Values estimated by a neural network (not first-principles results).

compound  space group  case  functional  remark  result
CdCl2(0001)/NiO(100) stack  -  -  ML-r²SCAN+rVV10 with HSE06 band edges  -  valence band discontinuity ΔEv (positive if higher in CdCl2) -3.09 eV
Au5CuZn8  I-4, tetragonal  -  ML-DFT-r2SCAN  -  plasma frequency 5.51 eV
Bi2Hf2PdRu  I-42d, tetragonal  Cu_{Bi} defect, in the growth limit that most favours this defect  ML-r²SCAN with HSE06 band edges  further charges may be stable  defect formation energy E^f for a mid-gap Fermi level 3.28 eV
Cu4La7MnZn5  Pnma, orthorhombic  -  ML-DFT-r2SCAN  -  plasma frequency 1.84 eV